formula & space group & case & theory & solution energy referenced to the solute's elemental chemical potential [eV] \\
\hline
tetragonal Sn & I4$_{1}$/amd & chromium dissolved at low concentration & ML-r2SCAN & 1.0 \\
cubic Sb & Fm$\bar{3}$m & rhodium dissolved at low concentration & ML-r2SCAN & -0.5 \\
W & - & silicon dissolved at low concentration & ML-r2SCAN & 0.5 \\
Cu & - & ruthenium dissolved at low concentration & ML-r2SCAN & 1.1 \\